# Learned estimates of DFT results for known or invented materials (not calculations)

With ML-r2SCAN+rVV10, we obtain for the Pd (111)/Mo$_{2}$C (111) interface (remark: this method failed a lab check) a work of separation of 3.9 J/m².

With ML-r2SCAN+rVV10, we obtain for the Nb (110)/B-ended AlB$_{2}$ (0001) interface (remark: this method failed a lab check) a work of separation of 5.5 J/m².

With ML-r2SCAN+rVV10, we obtain for the Al (111)/Nb$_{2}$O$_{5}$ (110) interface (remark: this method failed a lab check) a work of separation of 1.1 J/m².

Calculations on the Sn (100)/YSi (010) interface with ML-r2SCAN+rVV10 (remark: this method failed a lab check) yield a work of separation of 1.6 J/m².

With ML-r2SCAN+rVV10, we obtain for Pd(001) on BeO(11−20) (wurtzite structure) (remark: this method failed a lab check) a work of separation of 0.9 J/m².

Calculations on the Cu (111)/LaScO$_{3}$ (001) interface with ML-r2SCAN+rVV10 (remark: this method failed a lab check) yield a work of separation of 1.2 J/m².

With ML-r2SCAN+rVV10, we obtain for the Al (001)/Ti-ended TiB$_{2}$ (0001) interface (remark: this method failed a lab check) a work of separation of 4.2 J/m².

Calculations on Cd(0001) on Ti-ended Ti2SnC(0001) (211 MAX structure) with ML-r2SCAN+rVV10 (remark: this method failed a lab check) yield a work of separation of 3.0 J/m².